# Estimates from a network trained on simulations for real and hypothetical materials (not calculations)

Formula; Symmetry; Method; Spontaneous magnetization [T]
V3Ir; R3m, #160; ML-OFR2; 0.02
Mn3As; Cmcm; ML-DFT-r2SCAN; 0.01